Q: What does ML-r²SCAN+rVV10 give for NpO2Cl (P2_1/m, #11)?
A: The hole DOS effective mass is 11.4 mₑ.